ML estimates for real and hypothetical materials.

ZrTiSi4 (115) in #38 was studied in ML-r2SCAN meta-GGA, where its surface formation energy equals 1.7 J m⁻².

Within ML-r2SCAN+rVV10, the (01-12) surface of Al3Sn in R-3m is found to have a surface formation energy of 0.8 J m⁻².

Within ML-r2SCAN meta-GGA, Y5Si3Al (0001) in #193 is found to have a surface formation energy of 1.2 J m⁻².

As2WB2 (111) in #127 was studied in ML-r2SCAN meta-GGA, where its surface formation energy equals 0.9 J m⁻².

Within ML-r2SCAN meta-GGA, the (11-20) surface of VCr2FeN8 in P3m1 is found to have a surface formation energy of 1.8 J m⁻².

BaVF7 (110) in #205 was studied in ML-r2SCAN meta-GGA, where its surface formation energy equals 0.2 J m⁻².

TlYNbO2 (001) in #139 was studied in ML-r2SCAN meta-GGA, where its surface formation energy equals 0.9 J m⁻².

Within ML-r2SCAN meta-GGA, ZrRhCr4 (210) in #216 is found to have a surface formation energy of 2.4 J m⁻².